Compound & Symmetry & Case & Theory & Remark & E(0/+) - E$_{VBM}$ [eV] \\
\hline
Bi$_{2}$O$_{3}$ & Pccn & Li interstitial & ML-HSE06 & further charges may be stable & 3.22 \\
Br$_{2}$SbN & P$\bar{4}$m2 & N antisite on the Br site & ML-r2SCAN+rVV10 with HSE06 band edges & further charges may be stable & 0.60 \\
V$_{2}$O$_{5}$ & Cc & Mo substituting for vanadium & ML-DD-RSH-CAM & further charges may be stable & 2.88 \\
LaCuOSe & P4/nmm & Zr substituting for La & ML-HSE06 & further charges may be stable & 1.63 \\
ordered In$_{0.75}$Al$_{0.25}$As & P$\bar{4}$3m & As antisite on the In site & ML-HSE06 & further charges may be stable & 0.80 \\
HgZn$_{2}$Se$_{3}$ & Fdd2 & Hg antisite on the Zn site & ML-HSE06 & further charges may be stable & 0.01 \\
RbYS2 & R-3m & Ba on Rb's site & ML-HSE06 & further charges may be stable & 3.22 \\
ScInS3 & Cmc21 & Zr on Sc's site & ML-HSE06 & further charges may be stable & 2.02 \\
ordered Cd$_{0.75}$Zn$_{0.25}$Te & P$\bar{4}$3m & Ca substituting for Cd & ML-r2SCAN+rVV10 with HSE06 band edges & further charges may be stable & 0.01 \\
ordered AgIn$_{0.5}$Al$_{0.5}$O$_{2}$ & P$\bar{3}$m1 & Co substituting for In & ML-r2SCAN with HSE06 band edges & further charges may be stable & 0.70 \\
Gd$_{3}$GaO$_{6}$ & Ia$\bar{3}$ & vacant Gd site & ML-r2SCAN with HSE06 band edges & further charges may be stable & 1.00 \\
BiMg$_{2}$AlTe$_{2}$ & P3m1 & H interstitial & ML-HSE06 & further charges may be stable & 0.50 \\
Sr2O(CN2) & R-3m & La on Sr's site & ML-r2SCAN with HSE06 band edges & further charges may be stable & 4.34 \\
LaAlO$_{3}$ & R3c & native O interstitial & ML-HSE06 & further charges may be stable & 0.55 \\
RuGa2 & Fddd & Pt on Ga's site & ML-HSE06 & further charges may be stable & 0.06 \\
ZnGa$_{2}$SiSb$_{4}$ & I$\bar{4}$2m & Si antisite on the Ga site & ML-HSE06 & further charges may be stable & 0.89 \\